Machine-learning estimates, not calculations

P63/mmc Ti3Al(0001) on P-3m1 Ti2O(0001) was studied in surrogate r²SCAN+rVV10, where its W_sep equals 4.62 J/m2.
rhombohedral GaF3(01-12) on top of antifluorite K2Te(110) was studied in surrogate r²SCAN+rVV10, where its W_sep equals 0.56 J/m2.
tetragonal AuI(001) on top of tetragonal CdZnTe2(001) [zincblende (100)] was studied in surrogate r²SCAN+rVV10, where its W_sep equals 0.26 J/m2.
Within surrogate r²SCAN+rVV10, half-Heusler LiZnP(110) on top of B1 NaI(110) is found to have a W_sep of 0.31 J/m2.
Within surrogate r²SCAN+rVV10, fcc Pd(100) on top of trigonal Sm2O2S(0001) (remark: this method failed a lab check: work of separation) is found to have a W_sep of 1.56 J/m2.
Within surrogate r²SCAN+rVV10, cubic BaTe(100) on top of rhombohedral NiTiO3(10-11) is found to have a W_sep of 0.93 J/m2.
Within surrogate r²SCAN+rVV10, R32 Ni3Se2(10-11) on Im-3m W(110) is found to have a W_sep of 2.78 J/m2.
P-3m1 Ni2In3(0001) on R-3m MoB2(10-14) was studied in surrogate r²SCAN+rVV10, where its W_sep equals 2.13 J/m2.